Estimates, from a fitted model

For each compound: ML-estimated enthalpy of formation ΔH_f [eV/atom]; ML-estimated atomic volume [Å³]
PuCo5: -0.10 13.58
NpBr5: -1.34 33.4
ThZr2WO9: -3.35 12.53
TlU: -0.03 26.1
UNiO$_4$: -2.61 12.05
PuS2: -1.86 20.7
PuI$_4$: -1.23 40.3
UAlNi2: -0.40 15.68